Surrogate-model predictions

TaMoN(001)/Ag$_2$GeS$_3$(010) interface; estimated r²SCAN+rVV10 (remark: this method failed a lab check: work of separation); work of separation W$_{sep}$: 1.59 J m-2
Ti$_3$InN(100)/molybdenum disilicide (001) interface; estimated r²SCAN+rVV10; work of separation W$_{sep}$: 3.35 J m-2
Fm-3m Th(111) on R-3m CuAlO2(01-12); estimated r²SCAN+rVV10 (remark: this method failed a lab check: work of separation); work of separation W$_{sep}$: 1.85 J m-2
HfMo$_2$(110)/potassium selenide (110) interface; estimated r²SCAN+rVV10 (remark: this method failed a lab check: work of separation); work of separation W$_{sep}$: 1.38 J m-2
P6/mmm LaCu2(10-11) on I4/mmm NbGa3(112); estimated r²SCAN+rVV10; work of separation W$_{sep}$: 2.56 J m-2
Fm-3m La(110) on R-3m NaScO2(0001); estimated r²SCAN+rVV10 (remark: this method failed a lab check: work of separation); work of separation W$_{sep}$: 1.32 J m-2
lead chlorofluoride (001)/tetragonal barium titanate (100) interface; estimated r²SCAN+rVV10; work of separation W$_{sep}$: 0.77 J m-2
hafnium tritelluride (001)/HgCdO$_2$(11$\bar{1}$) interface; estimated r²SCAN+rVV10 (remark: this method failed a lab check: work of separation); work of separation W$_{sep}$: 0.47 J m-2
ilmenite-type calcium stannate (10$\bar{1}$4)/silicon(100) interface; estimated r²SCAN+rVV10; work of separation W$_{sep}$: 1.77 J m-2
ferroelectric orthorhombic zirconia(100)/CsHgF$_3$(100) interface; estimated r²SCAN+rVV10; work of separation W$_{sep}$: 1.4 J m-2
Fm-3m Al(110) on Pm-3m PrHg(110); estimated r²SCAN+rVV10; work of separation W$_{sep}$: 2.03 J m-2
copper diselenide (010)/KLaO$_2$(0001) interface; estimated r²SCAN+rVV10 (remark: this method failed a lab check: work of separation); work of separation W$_{sep}$: 0.3 J m-2
titanium(0001)/thallium antimony telluride (0001) interface; estimated r²SCAN+rVV10 (remark: this method failed a lab check: work of separation); work of separation W$_{sep}$: 1.85 J m-2
thulium(10$\bar{1}$1)/terbium(0001) interface; estimated r²SCAN+rVV10; work of separation W$_{sep}$: 2.04 J m-2
PtSn$_2$(111)/ThNi$_2$(10$\bar{1}$0) interface; estimated r²SCAN+rVV10; work of separation W$_{sep}$: 2.81 J m-2
Cmcm LaRh(010) on P4/nmm LaOBr(001); estimated r²SCAN+rVV10 (remark: this method failed a lab check: work of separation); work of separation W$_{sep}$: 0.52 J m-2
hexagonal molybdenum ditelluride (0001)/rubidium oxide (111) interface; estimated r²SCAN+rVV10; work of separation W$_{sep}$: 0.35 J m-2
TiRe(111)/arsenic telluride (001) interface; estimated r²SCAN+rVV10 (remark: this method failed a lab check: work of separation); work of separation W$_{sep}$: 3.77 J m-2
Pnma SrCaGe(001) on P63/mmc MoTe2(0001); estimated r²SCAN+rVV10; work of separation W$_{sep}$: 0.61 J m-2
lutetium(0001)/platinum(111) interface; estimated r²SCAN+rVV10; work of separation W$_{sep}$: 5.68 J m-2
beryllium(0001) deposited on Si-terminated ruthenium monosilicide (111) (caesium chloride type); estimated r²SCAN+rVV10 (remark: this method has passed no lab check, and failed one on pairs that react); work of separation W$_{sep}$: 2.65 J m-2
iron(100)/cobalt disilicide (111) interface; estimated r²SCAN+rVV10; work of separation W$_{sep}$: 3.85 J m-2
copper tantalum sulfide (110)/strontium molybdate (001) interface; estimated r²SCAN+rVV10; work of separation W$_{sep}$: 0.54 J m-2
lanthanum niobate (010)/cadmium diphosphide (110) interface; estimated r²SCAN+rVV10; work of separation W$_{sep}$: 0.65 J m-2